Estimated by a model fitted to DFT

ScGe<sub>2</sub>(001) [Cmcm]/BaMg<sub>2</sub>Sb<sub>2</sub>(10-11) [P-3m1] was studied in surrogate r2SCAN+rVV10 (remark: this method failed a lab check: work of separation), where its ideal work of separation (W<sub>sep</sub>) equals 0.93 J m⁻².
Pt(111) [Fm-3m]/RbErO<sub>2</sub>(0001) [R-3m] was studied in surrogate r2SCAN+rVV10 (remark: this method failed a lab check: work of separation), where its ideal work of separation (W<sub>sep</sub>) equals 0.61 J m⁻².
Within surrogate r2SCAN+rVV10, I4/mcm V5Si3(110) on Fm-3m Pd(111) is found to have an ideal work of separation (W<sub>sep</sub>) of 5 J m⁻².
Within surrogate r2SCAN+rVV10, Ag<sub>4</sub>SiO<sub>4</sub>(110) [P4<sub>2</sub>/n]/BeSiN<sub>2</sub>(010) [Pna2<sub>1</sub>] is found to have an ideal work of separation (W<sub>sep</sub>) of 1.91 J m⁻².
Pm-3n Nb3Ge(110) on R-3c Al2O3(01-12) was studied in surrogate r2SCAN+rVV10 (remark: this method failed a lab check: work of separation), where its ideal work of separation (W<sub>sep</sub>) equals 2.13 J m⁻².
Within surrogate r2SCAN+rVV10, Cd(0001) on KTaO3(110) (cubic perovskite structure) (remark: this method failed a lab check: a work of adhesion's change between two substrates) is found to have a separation work of 0.54 J m⁻².
YZn(110) [Pm-3m]/AcH<sub>2</sub>(111) [Fm-3m] was studied in surrogate r2SCAN+rVV10, where its ideal work of separation (W<sub>sep</sub>) equals 1.52 J m⁻².
Within surrogate r2SCAN+rVV10, NiSb(10-11) [P6<sub>3</sub>/mmc]/GaP(110) [F-43m] (remark: this method failed a lab check: work of separation) is found to have an ideal work of separation (W<sub>sep</sub>) of 1.52 J m⁻².
TiGe<sub>2</sub>(010) [Fddd]/Ni<sub>3</sub>Si(111) [Pm-3m] was studied in surrogate r2SCAN+rVV10, where its ideal work of separation (W<sub>sep</sub>) equals 3.11 J m⁻².
WC(11-20) [P-6m2]/Hf<sub>5</sub>Te<sub>4</sub>(110) [I4/m] was studied in surrogate r2SCAN+rVV10, where its ideal work of separation (W<sub>sep</sub>) equals 2.31 J m⁻².
Within surrogate r2SCAN+rVV10, Fe<sub>3</sub>Al<sub>2</sub>Si<sub>4</sub>(021) [Cmcm]/MnIr(112) [P4/mmm] is found to have an ideal work of separation (W<sub>sep</sub>) of 4.07 J m⁻².
Within surrogate r2SCAN+rVV10, RuGe(100) [P2<sub>1</sub>3]/OsSb<sub>2</sub>(101) [Pnnm] is found to have an ideal work of separation (W<sub>sep</sub>) of 2.67 J m⁻².
Within surrogate r2SCAN+rVV10, Pt(110) [Fm-3m]/LaTaO<sub>4</sub>(001) [P2<sub>1</sub>/c] (remark: this method failed a lab check: work of separation) is found to have an ideal work of separation (W<sub>sep</sub>) of 1.4 J m⁻².
Ti<sub>5</sub>Al<sub>2</sub>C<sub>3</sub>(0001) [R-3m]/SrO(100) [Fm-3m] was studied in surrogate r2SCAN+rVV10 (remark: this method failed a lab check: work of separation), where its ideal work of separation (W<sub>sep</sub>) equals 0.86 J m⁻².
MoGe<sub>2</sub>(100) [Pnma]/ZrTe(10-10) [P-6m2] was studied in surrogate r2SCAN+rVV10, where its ideal work of separation (W<sub>sep</sub>) equals 0.68 J m⁻².
AlP(111)A [F-43m]/Tm<sub>2</sub>O<sub>2</sub>S(0001) [P-3m1] was studied in surrogate r2SCAN+rVV10, where its ideal work of separation (W<sub>sep</sub>) equals 1.96 J m⁻².
P4/mmm MnPd(101) on C2/m HgCdO2(100) was studied in surrogate r2SCAN+rVV10 (remark: this method failed a lab check: work of separation), where its ideal work of separation (W<sub>sep</sub>) equals 1.85 J m⁻².
Within surrogate r2SCAN+rVV10, Ni<sub>3</sub>Si(110) [Pm-3m]/KHoS<sub>2</sub>(10-14) [R-3m] (remark: this method failed a lab check: work of separation) is found to have an ideal work of separation (W<sub>sep</sub>) of 1.75 J m⁻².
Zr<sub>5</sub>Te<sub>6</sub>(10-11) [P-3m1]/VTc(110) [Pm-3m] was studied in surrogate r2SCAN+rVV10, where its ideal work of separation (W<sub>sep</sub>) equals 2.15 J m⁻².
Ta<sub>2</sub>C(10-10) [P-3m1]/TbAs(100) [Fm-3m] was studied in surrogate r2SCAN+rVV10, where its ideal work of separation (W<sub>sep</sub>) equals 2.92 J m⁻².
Within surrogate r2SCAN+rVV10, Al-terminated 211 MAX-type Nb<sub>2</sub>AlC(0001) with a CuZn(110) overlayer (remark: this method has passed no lab check, and failed one on pairs that react) is found to have a separation work of 2.92 J m⁻².
Within surrogate r2SCAN+rVV10, ScPd<sub>3</sub>(111) [Pm-3m]/CaCd<sub>2</sub>P<sub>2</sub>(0001) [P-3m1] (remark: this method failed a lab check: work of separation) is found to have an ideal work of separation (W<sub>sep</sub>) of 1.71 J m⁻².
Within surrogate r2SCAN+rVV10, Sb<sub>2</sub>Se<sub>3</sub>(100) [Pnma]/CaZrO<sub>3</sub>(010) [Pnma] is found to have an ideal work of separation (W<sub>sep</sub>) of 0.46 J m⁻².
PbS(100) [Fm-3m]/KInTe<sub>2</sub>(110) [I4/mcm] was studied in surrogate r2SCAN+rVV10, where its ideal work of separation (W<sub>sep</sub>) equals 0.44 J m⁻².